{"formula": "CdGa2SiSb4", "sg": "I-42m", "xc": "ML-r2SCAN+rVV10", "remark": "without LO-TO splitting", "highest zone-center phonon frequency [cm-1]": 344}
{"formula": "YNbAl", "sg": "P4/nmm", "xc": "ML-r²SCAN", "plasma frequency [eV]": 3.57}
{"formula": "MnNi6Zn5", "sg": "Cmmm", "xc": "ML-r²SCAN", "plasma frequency [eV]": 4.40}
{"formula": "K5Mn2AlF12", "sg": "Imm2", "xc": "ML-r2SCAN+U", "remark": "without LO-TO splitting", "highest zone-center phonon frequency [cm-1]": 626}